Approximate values from a learned model for known or invented materials (not calculations)

Gd4TlBiAu2O12 (P-1) was studied in ML-HSE, where its estimated band gap equals 2.40 eV. V4ZnGe (P4/mmm) was studied in ML-r²SCAN, where its estimated band gap equals 0.00 eV. Within ML-GGA-PBEsol, V5B2Sb (I4/mcm) is found to have an estimated band gap of 0.00 eV. Within ML-r²SCAN, BaY3Mg3Si7N13 (Cmcm) (temperature: 300) is found to have a mean lattice thermal conductivity with one isotope of each element at 300 K by the Boltzmann equation in r2SCAN of 7.7 W/(m K). a TiN (001)/MgTiO3 (10−14) stack was studied in ML-r2SCAN+rVV10 (remark: this method failed a lab check), where its work of separation equals 1.04 J/m². Within ML-r2SCAN with HSE06 band edges, Mn on Sc's site in ScVO4 (I41/amd) (in the growth that favours it most) (remark: further charges may be stable) is found to have a formation energy with Fermi level in mid gap of 0.94 eV. Within ML-HSE, RbK2GeBr5 (I4/mcm) is found to have an estimated band gap of 3.55 eV. Y3In3Ag4S16 (Cmmm) was studied in ML-r²SCAN, where its formation energy equals -0.89 eV/atom. The (101) facet of La4Y3Sc2Ag9Te18 (C2/m) was studied in ML-r²SCAN, where its ionization energy equals 5.01 eV. Within ML-r2SCAN+rVV10, Sr2ZnN2 (001) with a BiNbO4 (010) overlayer (remark: this method failed a lab check) is found to have a work of separation of 1.42 J/m². Within ML-r²SCAN, CeTa2N4 (Pnma) is found to have an estimated band gap of 0.00 eV. tetragonal GeO2 (110)/TlInSe2 (110) was studied in ML-r2SCAN+rVV10 with HSE06 band edges, where its valence offset (film less substrate) equals -3.70 eV.